Machine-learning estimates, not calculations

Formula & Theory & Remark & Work of separation (WoS) [J/m²] \\
\hline
film of orthorhombic ZrPtGe(001) on orthorhombic RuSb$_2$(101) & ML-estimated r²SCAN+rVV10 & this method failed a lab check: work of separation & 2.24 \\
film of fluorite-type PtIn$_2$(111) on body-centered tetragonal In(101) & ML-estimated r²SCAN+rVV10 & - & 1.26 \\
film of hexagonal Pd$_2$Si(10$\bar{1}$0) on zircon-type YVO$_4$(100) & ML-estimated r²SCAN+rVV10 & this method failed a lab check: work of separation & 0.96 \\
film of MoSi2-type TaNi$_2$(112) on tetragonal CoGa$_3$(100) & ML-estimated r²SCAN+rVV10 & - & 3.94 \\
film of pyrochlore Bi$_2$Ir$_2$O$_7$(111) on cubic PbSe(111) & ML-estimated r²SCAN+rVV10 & this method failed a lab check: work of separation & 0.75 \\
film of orthorhombic BiInO$_3$(110) on tetragonal BaWO$_4$(001) & ML-estimated r²SCAN+rVV10 & - & 0.52 \\
film of CsCl-type YbIn(100) on CsCl-type ThTe(110) & ML-estimated r²SCAN+rVV10 & - & 1.67 \\
film of cubic YbHg(110) on cubic V$_3$Sb(100) & ML-estimated r²SCAN+rVV10 & - & 2.21 \\